Surrogate-model predictions

Pt3Sn(111) on MgB-ended MgB2(10−14) (aluminium diboride structure); surrogate r²SCAN+rVV10 (remark: this method has passed no lab check, and failed one on pairs that react); work of separation: 2.9 J/m²
Cmcm ScGe2(010) on I4/mmm Bi2O2Se(103); surrogate r²SCAN+rVV10 (remark: this method failed a lab check: work of separation); work of separation: 1.8 J/m²
NbP(001) [I4_1md]/Cr3C(001) [Pnma]; surrogate r²SCAN+rVV10; work of separation: 4.9 J/m²
Au(100) [Fm-3m]/LiI(111) [Fm-3m]; surrogate r²SCAN+rVV10 (remark: this method failed a lab check: work of separation); work of separation: 0.6 J/m²
I4/mcm Co2B(101) on C2/m Ni3Sn4(100); surrogate r²SCAN+rVV10; work of separation: 3.6 J/m²
TiTc(100) [Pm-3m]/Ag3Sn(001) [Pmmn]; surrogate r²SCAN+rVV10; work of separation: 3.4 J/m²
Pnma SrRuO3(010) on I41/amd YSi2(001); surrogate r²SCAN+rVV10; work of separation: 3.2 J/m²
Pnma HfSi(001) on I-42d CuInS2(101); surrogate r²SCAN+rVV10 (remark: this method failed a lab check: work of separation); work of separation: 1.4 J/m²